Estimates, from a fitted model

For each compound: ML-estimated formation enthalpy [eV/at.]; ML-estimated bulk modulus B [GPa]; ML-estimated total thermal conductivity [W/(cm K)]; ML-estimated hardness [HV]
NaMo₂O₄F₅, -2.4 26.1 0.0159 240
Cl₂O₅, -0.03 10.7 0.0220 110
NaCaF3, -3.7 57 0.0366 120
Pt₃N (platinum nitride) (P6₃22), 0.25 240 0.179 537
Ni₂SAl, -0.64 130 0.173 410
Rb₃B₃H₂O₇, -2.2 29.9 0.0142 240
Nd₂CdSe₄ (neodymium cadmium selenide), -1.7 60 0.0153 220
YC₃ (yttrium carbide), -0.13 98 0.299 800
Cs₁₁Er₆CdBr₃₁ (cesium erbium cadmium bromide), -2.1 14.4 0.00429 62
Co2O3, -1.3 236 0.172 1700
Co0.3Fe0.7S0.89, -0.54 87 0.0315 350
Zr₀.₉Sc₀.₁O₁.₉₀₉₁ (zirconium scandium oxide), -3.8 185 0.0344 1300
Co2SiH2O5, -1.8 87 0.0359 593
Ba₃Sr₂H₁₂Cl₁₀O₂₂, -1.2 28.4 0.0106 100
Hf-Sn compound Hf₆Sn₅, -0.54 118 0.085 500
BiH₂RhO₄, -1.1 81 0.0253 460
Ir₀.₉₆Co₀.₀₄Ge (iridium cobalt germanide), -0.33 179 0.082 636
Eu-In compound EuIn₃ (Pm3̄m), -0.49 48.0 0.263 100
Na9Ca2Mn4Sb4P3, -0.61 32.4 0.0159 250
Na3Ho4Re3O18, -2.6 103 0.0179 687
BCON (C2/c), -0.9 24.0 0.151 673
Zr4N5, -1.8 212 0.065 2000
NiPd2, -0.04 184 0.94 160
Al₇P₁₁O₃₈ (P6₃), -2.9 57 0.053 900